Values estimated by a neural network for materials that may not exist

Formula  Theory  Result
cubic BaF2(111)/cubic KZnF3(100)  ML-r²SCAN+rVV10 with HSE06 band edges  valence band lineup (BaF2 measured from KZnF3) -1.3 eV
cubic GaAs(110)/rhombohedral GeSb2Te4(0001)  ML-r²SCAN+rVV10 with HSE06 band edges  valence band lineup (GaAs measured from GeSb2Te4) -0.3 eV
bixbyite Lu2O3(100)/tetragonal SnO2(110), fit 2  ML-r²SCAN+rVV10 with HSE06 band edges  valence band lineup (Lu2O3 measured from SnO2) 1.0 eV
trigonal CaMg2N2(0001)/rhombohedral LaAlO3(0001)  ML-r²SCAN+rVV10 with HSE06 band edges  valence band lineup (CaMg2N2 measured from LaAlO3) 3.7 eV
F-43m BeS(110) on P63/mmc InGaO3(0001)  ML-r²SCAN+rVV10 with HSE06 band edges  valence band lineup (BeS measured from InGaO3) 2.0 eV
P41212 MgAs4(101) on I41/amd HfSiO4(101)  ML-r²SCAN+rVV10 with HSE06 band edges  valence band lineup (MgAs4 measured from HfSiO4) 3.4 eV
monoclinic BiVO4(010)/polar orthorhombic ZrO2(100), fit 2  ML-r²SCAN+rVV10 with HSE06 band edges  valence band lineup (BiVO4 measured from ZrO2) 0.7 eV
P-3m1 MgAl2C2(0001) on Fm-3m BaO(100)  ML-r²SCAN+rVV10 with HSE06 band edges  valence band lineup (MgAl2C2 measured from BaO) 2.5 eV